Machine-learning estimates, not calculations

Calculations on the Si–Cu complex (Si_Al–Cu_i) in theta-Al2O3 with estimated HSE06 hybrid DFT (remark: shallow levels aren't counted) yield a (4+/3+) CTL above the VBM of 0.06 eV.